ML-r2SCAN meta-GGA predicts that the potassium palladium phosphide KPd2P4 in I4/mmm, #139 has a ΔH_f of -0.45 eV atom⁻¹.
ML-r2SCAN+U gives the copper nickel molybdenum oxide CuNiMoO4 in R-3, #148 an average electron effective mass of 4.0 m_0.
ML-r2SCAN+rVV10 predicts that Cr2MoS3Se11V4 in R3, #146 has a ΔH_f of -0.81 eV atom⁻¹.
ML-r2SCAN+rVV10 with HSE06 band edges predicts that a rutile IrO2(100)/zircon-type HfSiO4(100) stack (remark: this method failed a lab check) has an E_c − E_F at the interface of 3.99 eV.
ML-r2SCAN meta-GGA predicts that the Li-Co-Cu compound LiCoCu2 in Fm-3m, #225 has a ΔH_f of 0.14 eV atom⁻¹.
ML-HSE06 + spin-orbit coupling gives the GaAs1−xPx (x = 0.6875)–Ge heterointerface, (001) orientation, at the in-plane lattice constant of AlP (remark: this method failed a lab check) a valence-band edge of GaAs0.3125P0.6875 above that of Ge of -1.07 eV.
an ML model of the study of adsorption in HSE06+D4 (starting from r2SCAN's structures) predicts that the (100) surface of CdHf2ZnN4 in Pmn21 has an E_ads(S) from HSE06+D4 of -0.67 eV.
ML-r2SCAN meta-GGA gives AlAsSZn in Pca2_1, #29 a compression modulus of 74 GPa.
ML-r2SCAN+rVV10 with HSE06 band edges gives the orthorhombic SrCaSn(100)/orthorhombic FeP2(010) interface a valence-band edge of SrCaSn above that of FeP2 of 1.05 eV.
ML-r2SCAN meta-GGA gives HfO2 covered by crystalline MgNb (remark: a learned potential made the glass; this method failed a lab check) an eWF of 3.47 eV.
ML-r2SCAN meta-GGA gives Ag2CdSeSiTe3 in P2_1, #4 an average electron effective mass of 0.134 m_0.
ML-r2SCAN meta-GGA predicts that Na5NpO6 in C2/m (at 300 K) has a monoisotopic lattice thermal conductivity of 2.53 W m-1 K-1.
ML-r2SCAN+rVV10 gives orthorhombic SiSe2(010) on top of cubic FeSi(110) (remark: this method failed a lab check) an ideal work of separation of 0.69 J/m².
ML-r2SCAN+rVV10 with HSE06 band edges predicts that I-4 Zr3Te(110) on P4/nmm PrOI(001) (remark: this method failed a lab check; 4f levels left out) has an E_c − E_F at the interface of 0.75 eV.
ML-HSE06 + spin-orbit coupling gives the InP–In0.75Ga0.25As0.3125P0.6875 heterointerface, (001) orientation, at the in-plane lattice constant of GaAs (remark: this method failed a lab check) a conduction-band edge of In0.75Ga0.25As0.3125P0.6875 above that of InP of -0.05 eV.
ML-HSE06 hybrid DFT predicts that ordered Sn0.75Ge0.25Se in R3m, #160 has an estimated bandgap energy of 0.26 eV.
an ML model of a learned potential gives non-crystalline Al–Si–La–O (26.2 at.% Al, 9.9 at.% Si, 1.9 at.% La and 62 at.% O) a volumetric mass density of 2.95 g/cc.
ML-r2SCAN+rVV10 gives δ-Ni2Si(101) on top of orthorhombic PbZrO3(011) (remark: this method failed a lab check) an ideal work of separation of 1.48 J/m².
ML-r2SCAN meta-GGA gives the beryllium hafnium tantalum nitride Be3Hf2TaN6 in C2/m, #12 a ΔH_f of -1.33 eV atom⁻¹.
ML-r2SCAN meta-GGA gives GaGeTe (gallium germanium telluride) in P-3m1, #164 an electronic contribution to the dielectric constant from r2SCAN of 10.5.
ML-r2SCAN meta-GGA predicts that non-crystalline Si–Mg–Al–W–O (19.8 at.% Si, 14.9 at.% Mg, 1.9 at.% Al, 1.5 at.% W and 61.9 at.% O) (remark: a learned potential made the glass) has a formation energy of -2.89 eV atom⁻¹.
ML-r2SCAN meta-GGA gives largely disordered PtTi on amorphous Al2O3 with 4.5 O/nm² between them (remark: a learned potential made the glass) an unrelaxed interfacial separation energy per unit area of 3.17 J/m².
ML-r2SCAN meta-GGA gives Ca2La3Ge3 in P63/mcm a compression modulus of 48.1 GPa.
ML-r2SCAN with HSE06 band edges gives MgRh on 4H-SiC(0001) (remark: this method failed a lab check) an E_c − E_F at the interface of 1.43 eV.
ML-r2SCAN+rVV10 gives NaBH11C4O6 in C2/m, #12 (calculated at 300 K) a monoisotopic lattice thermal conductivity of 1.63 W m-1 K-1.
ML-r2SCAN with HSE06 band edges gives Ga vacancy in ScGaO3 in Pnma (in the growth that favours it most) (remark: further charges may be stable) a formation energy with the Fermi level at midgap of 1.12 eV.
ML-r2SCAN meta-GGA gives the (210) surface of W3Sn in Pm-3n a surface formation energy of 2.30 J/m².
ML-r2SCAN+rVV10 gives bilayer Bi4Te3Se3 (remark: this method failed a lab check) a W_sep of 0.292 J/m².
ML-HSE06 + spin-orbit coupling gives the AlxGa1−xAs (x = 0.125)–GaAs heterointerface, (110) orientation, at the in-plane lattice constant of AlAs0.4375P0.5625 (remark: this method failed a lab check) a valence-band edge of Al0.125Ga0.875As above that of GaAs of -0.07 eV.
ML-r2SCAN+rVV10 gives the (12-32) surface plane of potassium uranium sulfide KU2S6 in R32, #155 an E_vac − E_VBM of 5.40 eV.
ML-r2SCAN meta-GGA gives HfO2 covered by SiMn (remark: a learned potential made the glass) an unrelaxed interfacial separation energy per unit area of 1.46 J/m².
ML-r2SCAN meta-GGA gives non-crystalline Te–Si–O–N (25.6 at.% Te, 9.5 at.% Si, 54.5 at.% O and 10.4 at.% N) (remark: a learned potential made the glass) a zero-frequency dielectric constant of 16.0.